crystal & symmetry & method & remark & ω$_{max}$(Γ) [1/cm] \\
\hline
Si10H16Li4N2O10 & P-1 & ML-r2SCAN+rVV10 & without LO-TO splitting & 2760 \\
Se$_{6}$TiZr$_{2}$ & No. 12 & ML-r2SCAN+rVV10 & without LO-TO splitting & 269 \\
GaO$_{6}$SbTi & No. 60 & ML-DFT (r2SCAN) & without LO-TO splitting & 807 \\
FeS$_{2}$Sb$_{2}$Te$_{3}$ & No. 118 & ML-r2SCAN+rVV10 & without LO-TO splitting & 296 \\
aluminium iodide (AlI$_{3}$) & No. 148 & ML-r2SCAN+rVV10 & without LO-TO splitting & 314 \\
InLa$_{2}$N$_{3}$ & No. 29 & ML-DFT (r2SCAN) & without LO-TO splitting & 584 \\
Hg$_{2}$Mg$_{2}$S$_{2}$Se$_{5}$Zn$_{3}$ & No. 2 & ML-r2SCAN+rVV10 & without LO-TO splitting & 354 \\
NaO$_{6}$Se$_{2}$Y & No. 205 & ML-DFT (r2SCAN) & without LO-TO splitting & 867 \\